Note: every value here is a machine-learned estimate of the named method's result; none was calculated or measured. Some random noise has been added.

Note on the Ir(111)-on-RuO2(101) (rutile structure) interface carrying 3.1 H atoms per square nanometre (remark: this method has passed no lab check, and failed one on pairs that react): relaxed separation work (lower of the values for leaving the impurity on the film or on the substrate) with surrogate r2SCAN+rVV10 is about 2.2 J/m2.
The value we adopt for the surrogate r2SCAN segregation energy (dopant energy at the best interface site minus that inside the semiconductor) of the F_i defect where WC meets Si(001) (remark: an idealized interface) is -1.3 eV.
The surrogate r2SCAN value of the segregation energy per dopant atom for Bi substituting for Si at an interface site in the Mg/Si(001) stack (remark: an idealized interface) is -1.6 eV.
Result for an extra Cl atom between lattice sites bound to a vacancy with one Sn on neighbouring lattice sites in Si, surrogate HSE06 level, interstitial binding energy (relative to the existing neutral cluster and a distant neutral interstitial, positive if bound): 3.2 eV.
The surrogate r2SCAN relaxed work of separation (impurity left on the energetically preferred surface) for Co(0001) bonded to N-ended δ-MoN-type MoN(11-20) with Cl at a dose of 8.1e14 cm^-2 in between (remark: not checked against measurements) is 0.2 J/m2.
When the complex formed when an interstitial Co atom joins the vacancy-centred Al2V cluster in Ge is treated with surrogate HSE06, the interstitial trapping energy (energy before capture minus energy after, neutral charge states throughout) is about 2.96 eV.
Modelling a defect pair in SnO with P substituting for O next to one F atom in place of a host O atom with surrogate HSE06, one finds that the pair binding strength (energy by which the neutral pair lies below its separate neutral constituents) is 1.15 eV.
The predicted relaxed adhesion energy (work per area to split the interface, minimized over which surface keeps the impurity) for the Ir(001)/TiN(001) (rock salt structure) interface after the addition of 1/3 ML of C (remark: not checked against measurements), using surrogate r2SCAN, is 1.30 J/m2.
Question: For the amorphous Ga2O3/Si3Ge(001) heterointerface hosting one O atom in an interstitial position (remark: an idealized interface; a learned potential made the glass), what is the dopant segregation energy in surrogate r2SCAN? Answer: about -0.8 eV.
At the surrogate r2SCAN level, the interfacial segregation energy (energy at the preferred interface site, taking the semiconductor interior as zero) for Bi occupying one Ge site at the interface between Al and Ge(001) (remark: an idealized interface) is -1.43 eV.
For the PtTe2 (relaxed from COD 1537197)/Si(110) interface with N on the Si sublattice (remark: an idealized interface), we find the surrogate r2SCAN best-site segregation energy to be -1.5 eV.
Density functional theory with surrogate HSE06 puts the capture energy (drop in energy on adding one neutral interstitial to the neutral cluster) for a single Co interstitial trapped by a single MgV defect in silicon at 2.64 eV.
Question: For Co(0001)/ZrO2(101) (tetragonal zirconia structure) with F at a coverage of 0.56 ML between film and substrate (remark: this method failed a lab check: a work of adhesion's change between two substrates), what is the relaxed film-substrate work of separation in surrogate r2SCAN+rVV10? Answer: 1.17 J/m2.
With surrogate r2SCAN, the bulk-to-interface segregation energy for the P-on-Si substitution at the interface between Hf5Ge3 and Si(110) (remark: an idealized interface) is -1.22 eV.
